Approximate values from a learned model for real and hypothetical materials:

GaMn<sub>2</sub>Si in P2<sub>1</sub>, No. 4 was studied in ML-DFT (r2SCAN), where its ρ(300 K) equals 68 μΩ cm.